iridium oxide (110)/6H silicon carbide (10-10) interface / ML-r²SCAN+rVV10 with HSE06 band edges (remark: this method failed a lab check) / ΦBn: 1.84 eV
Cu6Sn5(110)/Cu2CdSiTe4(001) interface / ML-r²SCAN+rVV10 with HSE06 band edges (remark: this method failed a lab check) / ΦBn: 0.47 eV
vanadium nitride (100)/CaMg2As2(0001) interface / ML-r²SCAN+rVV10 with HSE06 band edges (remark: this method failed a lab check) / ΦBn: 1.17 eV
trinickel diselenide (10-11)/disilicon dinitride oxide (110) interface, lattice match 2 / ML-r²SCAN+rVV10 with HSE06 band edges (remark: this method failed a lab check) / ΦBn: 4.41 eV
niobium arsenide (103)/hexagonal gallium nitride (11-20) interface / ML-r²SCAN+rVV10 with HSE06 band edges (remark: this method failed a lab check) / ΦBn: 1.09 eV
copper(100)/magnesium heptaboride (011) interface / ML-r²SCAN+rVV10 with HSE06 band edges (remark: this method failed a lab check) / ΦBn: 1.24 eV
nickel monoaluminide (110)/barium bismuthate (10-1) interface / ML-r²SCAN+rVV10 with HSE06 band edges (remark: this method failed a lab check) / ΦBn: -0.19 eV
zirconium(10-11)/boron phosphide (110) interface / ML-r²SCAN+rVV10 with HSE06 band edges (remark: this method failed a lab check) / ΦBn: 1.03 eV